junction between AlxGa1−xAs (x = 0.9375) and GaP, coherently strained to (001)-oriented GaP; ML-HSE06 + SOC (remark: this method failed a lab check); valence band offset of Al0.9375Ga0.0625As with respect to GaP: 0.2 eV
CsRbGeCl4 (I4mm, tetragonal); ML-r2SCAN+rVV10; CBM effective mass: 0.3 m_e
Rb2NpF6 (P-31m, trigonal); ML-r2SCAN+U; predicted band gap Eg: 2.7 eV
Hf3TiO8 (P-43m); ML-r²SCAN; εs: 30
KB5C (P31, trigonal); ML-HSE; predicted band gap Eg: 1.9 eV
junction between AlAs1−xPx (x = 0.5625) and In0.375Ga0.625As0.0625P0.9375, coherently strained to (001)-oriented GaAs; ML-HSE06 + SOC (remark: this method failed a lab check); conduction band offset of In0.375Ga0.625As0.0625P0.9375 with respect to AlAs0.4375P0.5625: 0.3 eV
amorphous HfO2 covered by Re3Y, with 4.5 interfacial O atoms per nm²; ML-r²SCAN (remark: a learned potential made the glass; this method failed a lab check); effective work function (EWF): 3.7 eV
amorphous Sn0.8Si0.15Ga0.05O1.98; ML-r²SCAN (remark: a learned potential made the glass); zero-frequency dielectric constant: 13
(10-14)-oriented ScVO2 surface (R-3m, rhombohedral); ML-BEEF-vdW, on RPBE's structures; BEEF-vdW-computed energy of adsorption for OH: -1.7 eV
W2Pd6Cu (Fmmm, orthorhombic); ML-r²SCAN; predicted band gap Eg: 0.0 eV
La3CoAg2 (Cmmm); ML-r²SCAN; B0: 51 GPa
amorphous La0.41B0.28Ca0.24Si0.07O1.415; ML-r²SCAN (remark: a learned potential made the glass); zero-frequency dielectric constant: 16
In10Ir3Pd5Rh2 (P2/m, monoclinic); ML-r²SCAN; predicted band gap Eg: 0.0 eV
HfFeCu2 (Pmmn, orthorhombic); ML-GGA-PBEsol; predicted band gap Eg: 0.0 eV
(012)-oriented Li2CrO3 surface (Pcca, orthorhombic), from the bulk band edges; ML-r²SCAN; valence band maximum below the vacuum level: 4.7 eV
LaY2P3 (C2/m, monoclinic); ML-r2SCAN+rVV10; shear modulus μ: 58 GPa
Zr2Ti5Sb8Os2Pt6 (P-1, triclinic); ML-r²SCAN; E_f: -0.8 eV atom⁻¹
TiIn12 (P63/m, hexagonal); ML-r²SCAN; B0: 48 GPa
Fm-3m HfC(100) on Im-3m Nb(110); ML-r2SCAN+rVV10 (remark: this method failed a lab check); interfacial work of separation: 3.3 J/m2
TiGe2 on ZnTe (110); ML-r²SCAN; energy per unit interface area: 1.1 J/m2
Zr2FeNiSb2 (R3m, rhombohedral); ML-r²SCAN; effective mass of holes: 1.5 m_e
RhTe4 (C2/c, monoclinic), v_Te^{0}, at the Te-rich extreme; ML-r²SCAN; defect formation energy: 0.8 eV
SrTi3O4 (P-1), (010) surface, from the bulk band edges; ML-r2SCAN+U; valence band maximum below the vacuum level: 2.4 eV
ZrRh3 on AlGaAs2 (001); ML-r²SCAN; energy per unit interface area: 0.2 J/m2